Throughout this document, values are a machine-learned model's estimates of what the named functional would produce, not calculations or measurements. Some random noise has been added.

The value we adopt for the ML-r2SCAN+rVV10 interfacial work of separation (both surfaces relaxed, impurity retained by the one that binds it more strongly) of the Sb(0001)/MnP-type NiGe(011) boundary decorated with 9.1e14 atoms/cm² of B (remark: this method has passed no lab check, and failed one on pairs that react) is 0.5 J/m².
With exchange and correlation described by ML-HSE06, the pair dissociation energy (energy needed to split the neutral pair into isolated neutral defects) for the Au interstitial taken up by a vacant Si site in hafnon, HfSiO4 is 7.84 eV.
ML-HSE06 predicts the pairing energy (isolated neutral defects minus neutral pair, positive if bound) for interstitial Mo as a nearest neighbour of the Co interstitial in silicon to be 1.24 eV.
The ML-r2SCAN+rVV10 data give the relaxed work of separation (cost per unit area of detaching the film, with the impurity on the more favourable face) for an interface holding S at a dose of 1.1e15 cm^-2 between Ir(111) and RuB2(110) (ruthenium diboride structure) (remark: this method has passed no lab check, and failed one on pairs that react) as about 1.68 J/m2.
The complex binding energy (sum of the two neutral formation energies minus that of the neutral pair) obtained with ML-HSE06 for a pair of adjacent defects in litharge-type SnO comprising interstitial Cu and Hf at an interstitial site is about 0.2 eV.
We consider Al3Sc(111) on rhombohedral oxyfluoride-type YOF(0001) with H impurities at 3.5e14 cm⁻² trapped beneath the film (remark: this method failed a lab check: a work of adhesion's change between two substrates), for which the ML-r2SCAN+rVV10 separation energy per unit area (after relaxation, impurity kept on the side that minimizes the energy) is 0.37 J/m².
Entry for a single Si atom replacing Se adjacent to the Sb_Mo substitutional defect in monolayer MoSe2 (remark: all defects neutral): ML-HSE06 binding energy = about 0.6 eV.
Note on the interface between Mo(110) and TaN-ended ε-Fe2N-type Ta2N(11-21) containing an amount of Cl equivalent to 3/4 ML (remark: not checked against measurements): separation energy per unit area (after relaxation, impurity kept on the side that minimizes the energy) with ML-r2SCAN is 0.9 J/m2.
Evaluating the defect-pair binding energy for the Pt_i defect and substitutional La on the Si site on neighbouring sites in silicon (remark: all defects neutral) with ML-HSE06 gives about 2.47 eV.
Modelling Er (hcp) on Si(110) with a single Fe interstitial at the interface (remark: an idealized interface) with ML-r2SCAN, one finds that the interface segregation energy (lowest-energy interface site minus semiconductor bulk site) is -2.5 eV.
With ML-r2SCAN, the segregation energy (best interface site versus semiconductor bulk, negative values favour pile-up) for one Sc atom in an interstitial position in the interfacial region of Ta2AlC/Si(001) (remark: an idealized interface) is -2.22 eV.
Question: For silicon containing a single Hf interstitial and one Na atom in place of a host Si atom as nearest neighbours, what is the pairing energy (isolated neutral defects minus neutral pair, positive if bound) in ML-HSE06? Answer: about 2.9 eV.
